Estimated by a model fitted to DFT

Calculations on Pm-3m FeNi3(100) on a F-43m CdS(110) substrate with surrogate r²SCAN+rVV10 (remark: this method failed a lab check: work of separation) yield a W_sep of 2.17 J/m2.
Calculations on P4/mmm NbRu(110) on Fm-3m MgO(100) with surrogate r²SCAN+rVV10 (remark: this method failed a lab check: work of separation) yield a W_sep of 1.22 J/m2.
Calculations on I4/mmm SrO2(001) on Ibam Ba2ZnBi2(010) with surrogate r²SCAN+rVV10 yield a W_sep of 0.52 J/m2.
With surrogate r²SCAN+rVV10, we obtain for R-3m SrSn2As2(0001) on Fd-3m LuIr2(100) a W_sep of 1.98 J/m2.